Estimated by a model fitted to DFT

Task: estimate the ML-r2SCAN+rVV10 result for trigonal SiO₂(101̄1)/rhombohedral GeTe(112̄0).
Answer: interface separation energy 1.37 J m-2

Task: estimate the ML-r2SCAN+rVV10 result for the interface between Cu(001) and BeO(112̄0) (remark: this method failed a lab check: a work of adhesion's change between two substrates).
Answer: work of interfacial separation per unit area 0.69 J m-2

Q: What does ML-r2SCAN+rVV10 give for Mo₃Si(111)/PdGe(011)?
A: The interface separation energy is 3.58 J m-2.

Q: What does ML-r2SCAN+rVV10 give for NbRu(101)/Sr₃As₄(010) (remark: this method failed a lab check: work of separation)?
A: The interface separation energy is 2.22 J m-2.

Task: estimate the ML-r2SCAN+rVV10 result for fcc Co(111)/TiN(100).
Answer: interface separation energy 2.48 J m-2

Q: What does ML-r2SCAN+rVV10 give for TaB₂(0001)/Nb₃S₄(101̄0)?
A: The interface separation energy is 2.52 J m-2.

Q: What does ML-r2SCAN+rVV10 give for MgPd(111)/Mg₄Nb₂O₉(0001) (remark: this method failed a lab check: work of separation)?
A: The interface separation energy is 1.36 J m-2.

Q: What does ML-r2SCAN+rVV10 give for Ca₄Bi₂O(001)/RbBr(110)?
A: The interface separation energy is 0.35 J m-2.

Task: estimate the ML-r2SCAN+rVV10 result for P-3m1 Co2AlSi2(01-11) on Pm-3m ScPt3(111).
Answer: interface separation energy 3.48 J m-2

Q: What does ML-r2SCAN+rVV10 give for Fe₃Al(111)/Pd₃Sn(110)?
A: The interface separation energy is 3.83 J m-2.

Task: estimate the ML-r2SCAN+rVV10 result for P-3m1 Ti2O(0001) on R-3c Fe2O3(0001) (remark: this method failed a lab check: work of separation).
Answer: interface separation energy 3.85 J m-2

Task: estimate the ML-r2SCAN+rVV10 result for MoGe₂(001)/MgSb₂O₆(100) (remark: this method failed a lab check: work of separation).
Answer: interface separation energy 2.22 J m-2